compound & symmetry & functional & ρ·λ [×10⁻¹⁶ Ω m²] \\
\hline
Ta2FeNi & P4/mmm & ML-r²SCAN & 9 \\
NiGeGaO6 & P-31c & ML-r²SCAN+U & 39 \\